Estimates for ideal, clean interfaces

[ML-r2SCAN+rVV10] N-terminated Ta2N (11−21)–La (001) interface (remark: this method has passed no lab check, and failed one on pairs that react): work of separation = 2.5 J/m²
[ML-r2SCAN+rVV10] MgS (100) covered by TiAl3 (112) (remark: this method failed a lab check: work of separation): work of separation = 0.93 J/m²
[ML-r2SCAN+rVV10] 4H-type SiC (10−10)–W (110) interface (remark: this method failed its lab check): work of separation = 3.87 J/m²
[ML-r2SCAN+rVV10] VIr3 (111) covered by TaO2 (110): work of separation = 2.31 J/m²